Machine-learning estimates, not calculations

monoclinic HfO2, Na at a site normally held by Hf directly beside substitutional In on the Hf site; estimated HSE06; binding energy when E_F lies at mid-gap -0.53 eV
cuprite Cu2O, first-neighbour pair formed by the Na_Cu substitutional defect and one Y atom in place of a host Cu atom; ML-HSE06 (remark: shallow levels aren't counted); transition level above valence band (+2/+1) 1.27 eV
α-quartz SiO2, Ba at a site normally held by Si adjacent to interstitial K; surrogate HSE06; complex binding energy, Ba_Si(-2) + K_i(+1) → Ba_Si–K_i(-1) 2.76 eV
3C-SiC, interstitially diffusing W carrying total charge 0; ML-r2SCAN; energy barrier for diffusion (excluding formation) 2.06 eV
θ-Al2O3 [C2/m], Sb-on-Al substitution as a nearest neighbour of an empty O lattice site; estimated HSE06; binding energy (positive if they attract) (Sb_Al(0) + v_O(0) → Sb_Al–v_O(0)) 1.83 eV
wurtzite GaN [P63mc], Zn substituting for Ga paired with interstitial Mn; ML-predicted HSE06; binding energy (positive if they attract) (Zn_Ga(-1) + Mn_i(+2) → Zn_Ga–Mn_i(+1)) 1.6 eV
β-Ga2O3 [C2/m], substitutional Li on the Ga sublattice paired with a Re atom occupying a Ga site; ML-predicted HSE06 (remark: shallow levels aren't counted); ε(+2/+1) above the valence band maximum 1.64 eV
silicon, nearest-neighbour pair of the Zn_Si substitutional defect and a single Ag atom replacing Si; ML-estimated HSE06 (remark: shallow levels aren't counted); transition level above valence band (0/-1) 0.42 eV
fluorite CeO2, Cd in place of one Ce atom paired with a N atom occupying an O site; estimated HSE06; fixed-charge binding energy for Cd_Ce(-2) + N_O(0) → Cd_Ce–N_O(-2) 0.43 eV
zinc-blende GaP, Na on the Ga sublattice with O at an interstitial site as its nearest neighbour; ML-predicted HSE06; binding energy with pair and constituents neutral 0.83 eV
BN [F-43m], C on B's site next to Cl on N's site; estimated HSE06; binding energy (positive if they attract) (Fermi level at mid-gap) -1.1 eV
TaN [P-6m2], vacancy-mediated silicon diffusion, WC-type, on N's site, paired with a vacancy of N; surrogate r2SCAN; migration energy 5.24 eV
rutile TiO2 [P42/mnm], P in place of one Ti atom paired with Si in place of one O atom; ML-HSE06 (remark: shallow levels aren't counted); +5/+3 level relative to the VBM 2.43 eV
zinc-blende InP [F-43m], As on P's site next to Ga on P's site; estimated HSE06; binding energy of the complex formed via As_P(0) + Ga_P(+2) → As_P–Ga_P(+2) 0.23 eV
rock-salt MgO, F_O-V_Mg complex; ML-estimated HSE06 (remark: shallow levels aren't counted); 0/-1 level relative to the VBM 0.72 eV
zinc-blende CdTe [F-43m], I on Te's site next to Mo on Cd's site; ML-HSE06; defect-pair binding energy for I_Te(+1) + Mo_Cd(+1) → I_Te–Mo_Cd(+2) -0.19 eV
rhombohedral LaAlO3, nearest-neighbour configuration of a single Cu atom replacing La and the Be_Al substitutional defect; ML-estimated HSE06 (remark: shallow levels aren't counted); energy of the +2/+1 transition above the valence band top 0.16 eV
β-Si3N4 [P63/m], B on Si's site next to interstitial vanadium (V, which isn't a vacancy); ML-predicted HSE06; binding energy (positive if they attract) (B_Si(-1) + vanadium_i(0) → B_Si–vanadium_i(-1)) 0.59 eV
C [Fd-3m], Be occupying one C site immediately neighbouring substitutional Ga on the C site; estimated HSE06; binding energy at E_F = the valence band's top 4.82 eV
wurtzite AlN, Fe on the Al site next to a H_i interstitial; ML-HSE06 (remark: shallow levels aren't counted); E(0/-1) − E_VBM 4.17 eV
orthorhombic Si2N2O, F interstitial immediately neighbouring the Be_Si substitutional defect; ML-predicted HSE06 (remark: shallow levels aren't counted); transition level below conduction band (0/-1) 5.74 eV
wurtzite BeO, substitutional Fe on the Be sublattice paired with a H atom at an interstitial site; ML-HSE06; binding energy (positive if they attract) (between neutral defects) 1.52 eV
α-SnO [P4/nmm], Fe_i-H_i pair; ML-HSE06; energy lowering upon pairing, Fe_i(0) + H_i(+1) → Fe_i–H_i(+1) 0.41 eV
InGaZnO4 [P2/m], single Y atom replacing Zn paired with the Be_Zn substitutional defect at nearest-neighbour distance, an ordered alloy; ML-HSE06; binding energy with the Fermi level at the valence band's top -0.06 eV